Surrogate-model predictions for possibly hypothetical materials (not first-principles results)

When trigonal Ac9Fe7InN17 (P3121) is calculated with ML-r2SCAN meta-GGA, the hole mass is 5.2 m_e.
We ran ML-r2SCAN meta-GGA on monoclinic O6SnTa2 (C2) and found that its hole mass is 1.83 m_e.
We ran ML-HSE06 with spin-orbit coupling where it matters, averaged at 300 K, over all directions on Ca4As2Te (I-42d) and found that its mean hole mass in HSE06 is 0.50 mₑ.
When triclinic GeMgO5Ti (P1) is calculated with ML-r2SCAN meta-GGA, the hole mass is 3.4 m_e.